SnGe6Si (I-42m) | ML-r2SCAN | bulk modulus: 68 GPa